Estimates, from a fitted model

# ML-estimated band gap E_g [eV]; ML-estimated coefficient of linear thermal expansion [10⁻⁶/K]; ML-estimated volume per atom [Å³ per atom]
Cs$_{2.91}$Rb$_{0.09}$CoBr$_5$ 3.38, 33.1, 38.2
K$_2$BeGa$_2$S$_5$ 3.81, 19.3, 22.8
K$_2$LiAl$_3$Se$_6$ 3.58, 23.9, 26.4
Eu$_{0.4}$Sr$_{0.6}$Mn$_2$As$_2$ 0.70, 14.6, 22.7
Ge$_{0.03}$Sn$_{0.97}$O$_2$ 3.82, 4.2, 11.73
EuCrS3 0.93, 11.1, 18.99
RbAlI$_3$ 3.41, 34.4, 41.9
SrGa$_2$S$_4$ 3.98, 12.8, 23.6